Surrogate-model predictions

- α-quartz SiO2, carbon at a silicon site next to a Lu_Si substitution: ML-predicted HSE06 association energy for C_Si(+1) + Lu_Si(0) → C_Si–Lu_Si(+1) 1.65 eV
- monoclinic ZrO2, Fe_i interstitial beside C at an O site: estimated HSE06 energy released by the reaction C_O(-1) + Fe_i(+1) → C_O–Fe_i(0) 1.83 eV
- Hf0.5Zr0.5O2 in hafnia's polar orthorhombic form, with Hf and Zr in alternate (001) planes, Fe_Zr-Na_Zr complex: estimated HSE06 pair binding energy (Fe_Zr(+1) + Na_Zr(0) → Fe_Zr–Na_Zr(+1)) 0.53 eV
- bixbyite In2O3, P substituting for O paired with a N atom at an interstitial site: surrogate HSE06 reaction energy gain for P_O(+1) + N_i(+1) → P_O–N_i(+2) 1.82 eV
- 4H-SiC, B_Si-O_Si complex: estimated HSE06 binding energy (attraction positive) for B_Si(-1) + O_Si(+2) → B_Si–O_Si(+1) 1.49 eV
- zincite (ZnO), nearest-neighbour configuration of one Li atom in place of a host Zn atom and K at an interstitial site: ML-estimated HSE06 binding energy evaluated at the conduction band's bottom 0.85 eV
- β-Si3N4, substitutional Y on the Si sublattice beside C substituting for Si: ML-estimated HSE06 neutral-state association energy 1.55 eV
- cubic Sc2O3 in Ia-3, single Hf atom replacing Sc as a nearest neighbour of Si at a site normally held by Sc: ML-HSE06 binding energy for E_F pinned at the conduction band's bottom 0.3 eV
- 2H-WSe2 in P63/mmc, Be_W-Cu_i pair: ML-estimated HSE06 pair binding energy at total charge 0 0.91 eV
- α-Al2O3, strontium substituting for aluminum beside a Ga_Al substitution: ML-estimated HSE06 pair binding energy at total charge +2 0.18 eV
- bulk 2H-WS2, one Cu atom in an interstitial position paired with O substituting for S at nearest-neighbour distance: ML-predicted HSE06 binding energy (attraction positive) for O_S(0) + Cu_i(0) → O_S–Cu_i(0) 0.18 eV
- beta-Ga2O3 in C2/m, Fe on Ga's site next to Hf on Ga's site: ML-estimated HSE06 binding energy of the pair in charge state +1 0.06 eV
- HfSiO4 in I41/amd, missing Hf atom beside As at an O site: ML-HSE06 binding energy associated with As_O(-1) + v_Hf(-4) → As_O–v_Hf(-5) -0.48 eV
- wurtzite GaN, first-neighbour pair formed by an extra Be atom between lattice sites and the Zr-on-Ga substitution: ML-predicted HSE06 neutral complex dissociation energy -0.08 eV
- fluorite CeO2, Mg_Ce-Sn_Ce complex: ML-estimated HSE06 charge-conserving binding energy for Mg_Ce(0) + Sn_Ce(0) → Mg_Ce–Sn_Ce(0) 0.59 eV
- silicon, 1NN complex of Cr at an interstitial site with the Ag_Si substitutional defect: ML-HSE06 binding energy for all-neutral constituents 1.76 eV